Properties predicted by machine learning for known or invented materials (not first-principles results).

- LiMnSb (P4/nmm): ML-r2SCAN+SOC coefficient α of the linear-in-k spin splitting in the conduction band 0.0001 eV Å